Machine-learning estimates for possibly hypothetical materials (not simulated directly)

ML-r2SCAN+rVV10 with HSE06 band edges run on Tl (0001) in contact with SiC (10−10) (4H structure) finished: φBn = 1.71 eV
ML-r2SCAN+rVV10 with HSE06 band edges run on Co (0001) in contact with Bi2O3 (010) (bismite type) finished: φBn = 1.15 eV
ML-r2SCAN+rVV10 with HSE06 band edges run on CuPd (110) in contact with LiTaO3 (10−10) (lithium niobate type) finished: φBn = 1.85 eV
ML-r2SCAN+rVV10 with HSE06 band edges run on Pt(111) on CuAlO2(01−12) (delafossite structure) finished: φBn = 2.21 eV
ML-r2SCAN+rVV10 with HSE06 band edges run on V (110) in contact with Li2O (111) (antifluorite type) finished: φBn = 3.84 eV
ML-r2SCAN+rVV10 with HSE06 band edges run on TiAl(101) on BaWO4(001) (scheelite structure) finished: φBn = 1.36 eV
ML-r2SCAN+rVV10 with HSE06 band edges run on Ta (110) in contact with TeO2 (101) (paratellurite type) finished: φBn = 1.67 eV
ML-r2SCAN+rVV10 with HSE06 band edges run on Ag (111) in contact with GeO2 (0001) (quartz structure) finished: φBn = 0.30 eV